Neither calculated nor measured, every value below is a machine-learned model's estimate of what the named method would find. Some random noise has been added.

The ML-estimated r2SCAN result for the relaxed separation energy per unit area of the Rh(001)-on-HfO2(-111) (baddeleyite structure) interface carrying a sheet density of 9.2e14 Ti atoms per cm² (remark: not checked against measurements) is about 1.5 J/m2.
Evaluating the relaxed separation work for Sn(100) deposited over N at 11.4 atoms per nm² on fluorite-type CeO2(111) (remark: not checked against measurements) with ML-estimated r2SCAN gives 0.24 J/m².
In the case of the Ni(111)/Hf-ended SrHfO3(010) (orthorhombic perovskite structure) interface after the addition of 8.0 N atoms per square nanometre (remark: not checked against measurements), the relaxed work of separation from ML-estimated r2SCAN is about 0.88 J/m².
The relaxed interfacial work of separation for Nb(110) in contact with Nb2O5(111) (B-type pentoxide structure) across an interface containing C at a coverage of 0.62 ML (remark: this method failed a lab check: a work of adhesion's change between two substrates), according to ML-estimated r2SCAN+rVV10, is 1.79 J/m2.
This section concerns Au(001) on caesium chloride-type RuSi(110) with 9.8e14 atoms/cm² of S trapped beneath the film (remark: not checked against measurements), whose relaxed work of adhesion in ML-estimated r2SCAN is about 0.2 J/m2.
The ML-estimated r2SCAN work of separation after relaxation for the Pt(001)-on-Fe2P-type Pd2Si(11-21) interface carrying 8.5e14 atoms/cm² of B (remark: not checked against measurements) is about 1.8 J/m2.
The ML-estimated r2SCAN+rVV10 result for the work of separation of Ce(111)/C54-type TiSi2(111) with S at a dose of 8.2e14 cm^-2 between film and substrate (remark: this method has passed no lab check, and failed one on pairs that react) is 1.9 J/m2.
We report the ML-estimated r2SCAN interfacial work of separation for W(110)/TaN(10-10) (tungsten carbide structure) with 0.50 ML of H between film and substrate (remark: not checked against measurements) as 1.2 J/m2.
The relaxed work of separation (impurity left on the energetically preferred surface) obtained with ML-estimated r2SCAN for Cr(110)/Pd2Si(10-11) (Fe2P structure) with 7.0e14 atoms/cm² of Cl between film and substrate (remark: not checked against measurements) is 0.27 J/m².
For the interface between Ru(0001) and baryte-type BaSO4(100) containing 8.4e14 atoms/cm² of H (remark: this method failed a lab check: a work of adhesion's change between two substrates), the work of separation expected from ML-estimated r2SCAN+rVV10 is 0.5 J/m2.
Note that the ML-estimated r2SCAN interfacial work of separation for an interface holding 1.1e15 atoms/cm² of C between La(001) and Hf-ended SrHfO3(101) (orthorhombic perovskite structure) (remark: not checked against measurements) is 0.10 J/m².
The ML-estimated r2SCAN value of the relaxed work of separation for the Sn(100)/YF3(010) (β-YF3 structure) interface with Mn at a coverage of 1.25 ML (remark: not checked against measurements) is 0.63 J/m2.
The ML-estimated r2SCAN+rVV10 functional places the work of separation for Fe2P-type Pd2Si(10-11) covered first with H at 10.6 atoms per nm² and then with Ta(110) (remark: this method has passed no lab check, and failed one on pairs that react) at 2.4 J/m².
Next is an interface holding a sheet density of 1.0e15 P atoms per cm² between Sn(100) and Si-ended 312 MAX-type Ti3SiC2(0001) (remark: this method has passed no lab check, and failed one on pairs that react), where ML-estimated r2SCAN+rVV10 puts the work of separation at about 0.6 J/m2.
With ML-estimated r2SCAN+rVV10, the work of adhesion (energy per area to part the interface into relaxed surfaces, leaving the impurity where the energy is lower) for Pt(001) bonded to rutile-type IrO2(100) with F at a dose of 5.9e14 cm^-2 in between (remark: this method has passed no lab check, and failed one on pairs that react) is about 1.93 J/m².
